Approximate values from a learned model for real and hypothetical materials:

ML-r²SCAN+rVV10 predicts that the monoclinic ZrTe₃(001)/cubic Al(111) interface has a closest atomic contact across the interface of 2.81 Å. ML-r²SCAN+rVV10 predicts that the cubic Al(100)/cubic AgI(100) interface has a closest atomic contact across the interface of 2.72 Å. ML-r²SCAN+rVV10 predicts that the cubic Li₃Sb(110)/SiO₂(101) (P4₁2₁2) interface, coincidence cell 2 has a closest atomic contact across the interface of 1.85 Å. ML-r²SCAN+rVV10 gives Pm-3m LaSn3(111) on P-1 HfZrO4(001) [baddeleyite (001)] a closest atomic contact across the interface of 2.32 Å. ML-r²SCAN+rVV10 gives the hexagonal InN(112̄0)/monoclinic InNbO₄(010) interface a closest atomic contact across the interface of 2.15 Å. ML-r²SCAN+rVV10 predicts that the cubic Fe(110)/cubic MgO(100) interface has a closest atomic contact across the interface of 2.25 Å. ML-r²SCAN+rVV10 predicts that the cubic ScPt₃(100)/cubic PbSe(100) interface, coincidence cell 2 has a closest atomic contact across the interface of 2.55 Å. ML-r²SCAN+rVV10 gives Pm-3m ScPt(111) on Cmcm HfTe5(010) a closest atomic contact across the interface of 2.69 Å. ML-r²SCAN+rVV10 gives the hexagonal NiSb(101̄0)/cubic AlSb(110) interface, coincidence cell 2 a closest atomic contact across the interface of 2.57 Å. ML-r²SCAN+rVV10 gives Fm-3m SrS(100) on P-3m1 HfS2(0001) a closest atomic contact across the interface of 3.34 Å. ML-r²SCAN+rVV10 predicts that the tetragonal In(001)/tetragonal CuInS₂(110) interface has a closest atomic contact across the interface of 2.64 Å. ML-r²SCAN+rVV10 gives the cubic Au(100)/cubic Cu(111) interface, coincidence cell 4 a closest atomic contact across the interface of 2.52 Å.